Neural-network predictions for possibly hypothetical materials (not simulated directly)

Os$_3$Pr$_2$Si$_5$ (space group P4/mnc) by ML-r²SCAN → rms Fermi velocity 2.4 ×10⁵ m/s
Ag$_2$Ni$_3$Sr$_2$ (space group C2/m) by ML-r²SCAN → rms Fermi velocity 3.6 ×10⁵ m/s
RhY$_6$Sr$_2$ (space group Fm$\bar{3}$m) by ML-r²SCAN → rms Fermi velocity 2.3 ×10⁵ m/s
AlHf$_2$C (space group P$\bar{3}$m1) by ML-r²SCAN → rms Fermi velocity 6.2 ×10⁵ m/s